Approximate values: calculated results with some random noise added.

Approximate r²SCAN puts the Em (3D) for Sn migration by the interstitial mechanism in MgO (Fm-3m, rock-salt, charge +4) at 3.61 eV.
For interstitial Ti (Ti_i) diffusion in zinc oxide (q = +4) (remark: In r2SCAN a form with the displaced host atom further from the guest, or the host further rearranged, lies up to 0.5 eV below the lowest compact form), we find the approximate HSE06 energy barrier for migration within the (0 0 1) plane to be 1.44 eV.
This section concerns migration of the Zn_Ta–V_Ta pair in tantalum nitride (#187, WC-type), whose energy barrier for migration within the (0 0 1) plane in approximate r²SCAN is about 3.0 eV.
The entry for interstitial C (C_i) diffusion in yttrium fluoride (#62, orthorhombic, q = +4) records the approximate r²SCAN energy barrier for migration along [0 1 0] as about 1.93 eV.
In this work, the energy barrier for migration within the (0 0 1) plane for interstitial Ru (Ru_i) diffusion in ordered In0.5Ga0.5As (#115, ordered zinc-blende, q = +2) (remark: At the highest saddle the closed shell isn't the lowest electronic state; If the spin changes on the way, to 2 unpaired electrons, the barrier in r2SCAN could be as low as 0.74 eV; If the spin changes on the way, to 2 unpaired electrons, the barrier in HSE06 could be as low as 0.81 eV) at the approximate HSE06 level is about 1.5 eV.
Question: For migration of the Ca_Ga–V_Ga pair in gallium nitride (q = -4) (remark: The guest and the vacancy have formal charges of one sign, so they may repel, and be kept together only by the definition), what is the energy barrier for migration within the (0 0 1) plane in approximate HSE06? Answer: 2.1 eV.
The approximate HSE06 data give the energy barrier for migration along [0 0 1] for interstitial vanadium diffusion in silicon nitride (#176, β-phase, q = +2, unpaired electrons: 3) as about 1.04 eV.
Using approximate r²SCAN, we find that the energy barrier for migration along [0 1 0] for As migration by the interstitial mechanism in Al2O3 (C2/m, θ-phase, charge -1) is 0.2 eV.
Approximate r²SCAN Em (3D) for migration of the Cr_W–V_W pair in tungsten (remark: The final single points moved r2SCAN's barrier by +0.25 eV, so it depends on the k-points, or on which electronic state a run finds): 1.9 eV.
The entry for S migration by the vacancy mechanism in HfO2 (Pca21, polar orthorhombic, on O's site, paired with a vacancy of O, charge 0) (remark: At the highest saddle the closed shell isn't the lowest electronic state) records the approximate HSE06 energy barrier for migration along [1 0 0] as 2.99 eV.
At the approximate r²SCAN level, the Em (3D) for H migration by the interstitial mechanism in Ti (P63/mmc, hcp) is about 0.01 eV.
This section concerns O migration by the interstitial mechanism in WSe2 (P63/mmc, bulk 2H, charge 0), whose energy barrier for migration within the (0 0 1) plane in approximate r²SCAN is 1.34 eV.
With the approximate HSE06 functional, the energy barrier for migration within the (0 0 1) plane for migration of the Li_Zn–V_Zn pair in zinc oxide (q = -3) (remark: The guest and the vacancy have formal charges of one sign, so they may repel, and be kept together only by the definition) works out to 1.6 eV.
According to approximate HSE06, the Em (3D) for interstitial B (B_i) diffusion in calcium fluoride (#225, fluorite-type, q = +3) (remark: 1 of the search's elastic bands or relaxations gave no result, which could hide a lower path) equals 0.61 eV.
Here the Em (3D) for interstitial Ar (Ar_i) diffusion in magnesium oxide (q = 0) is given by approximate HSE06 as 0.93 eV.
The table lists the approximate HSE06 energy barrier for migration along [0 0 1] for interstitial Zr (Zr_i) diffusion in germanium dioxide (#152, α-quartz, q = +4) as 0.94 eV.
Going by approximate HSE06, the Em (3D) for migration of the B_In–V_In pair in indium oxide (#206, bixbyite, q = -3) should be 1.99 eV.
The approximate HSE06 functional places the energy barrier for migration within the (0 0 1) plane for interstitial O (O_i) diffusion in molybdenum disulfide (#194, bulk 2H, q = 0) at 1.78 eV.
